β-Ba2TiO4(001) with a cubic PbTiO3(100) overlayer / ML-r2SCAN+rVV10 (remark: this method failed a lab check) / work of separation 1.27 J m-2
non-crystalline MgSiSe (atomic ratio Mg:Si:Se = 31:49:20) / ML-r2SCAN+rVV10 (remark: a learned potential made the glass) / density 2.98 g cm⁻³